Machine-learning estimates, not calculations

P4/mmm MnPd(001) on P63/mmc Zr2InN(0001) / ML-r2SCAN+rVV10 / ideal work of separation 3.72 J/m^2
tetragonal Y2BiO2(101)/cubic YMg(110) interface / ML-r2SCAN+rVV10 / ideal work of separation 1.63 J/m^2
orthorhombic LaAsTe(100)/cubic NaCl(110) interface / ML-r2SCAN+rVV10 / ideal work of separation 0.45 J/m^2
tetragonal CoPt(100)/rutile IrO2(110) interface / ML-r2SCAN+rVV10 / ideal work of separation 2.71 J/m^2
orthorhombic ZrPtGe(001)/α-Pt2Si(101) interface / ML-r2SCAN+rVV10 / ideal work of separation 3.37 J/m^2
Cd(0001) on BaO-terminated BaZrO3(001) (cubic perovskite type) / ML-r2SCAN+rVV10 (remark: this method failed a lab check: a work of adhesion's change between two substrates) / ideal work of separation 0.63 J/m^2
P-6m2 ZrTe(10-10) on Cmcm ScGe(010) / ML-r2SCAN+rVV10 / ideal work of separation 1.41 J/m^2
Pm-3m HoTl(110) on Cmc21 Gd3GaO6(110) / ML-r2SCAN+rVV10 (remark: this method failed a lab check: work of separation) / ideal work of separation 1.72 J/m^2